ML-r2SCAN+rVV10 predicts that Mg$_{5}$In$_{3}$Ga$_{2}$As$_{5}$S$_{5}$ in R3m has an isotopically pure average lattice thermal conductivity at 300 K (r2SCAN, BTE) of 10.7 W/mK.
ML-r2SCAN+rVV10 predicts that ErAgTe$_{2}$ in P$\bar{4}$2$_{1}$m (calculated at 300 K) has a κ$_{L}$ (isotopically pure) of 1.18 W/mK.
ML-r2SCAN meta-GGA gives Ca$_{2}$Sc$_{2}$PBrO$_{6}$ in Ima2 (temperature: 300) an isotopically pure average lattice thermal conductivity at 300 K (r2SCAN, BTE) of 1.79 W/mK.
ML-r2SCAN+U gives AgCuFeF6 in C2/c (at 300 K) a κ$_{L}$ (isotopically pure) of 1.20 W/mK.